Estimates for ideal, clean interfaces

1. P6$_{3}$/mmc dysprosium(10$\bar{1}$0)/I4$_{1}$/amd titanium dioxide (112): ML-estimated r²SCAN+rVV10 (remark: this method failed a lab check: work of separation) work of separation per unit area 2.71 J m-2
2. I4/mcm titanium diantimonide (101)/Pnma Cr$_{3}$C(010): ML-estimated r²SCAN+rVV10 work of separation per unit area 3.66 J m-2